Formula  Space group  Functional  Distance to the next valence band [eV]
Cs₂Cu₄SiBi₂Cl₁₄  No. 121  ML-r2SCAN+rVV10  0.002
C₁₆H₁₆N₂O₄Se  No. 15  ML-r2SCAN+rVV10  0.004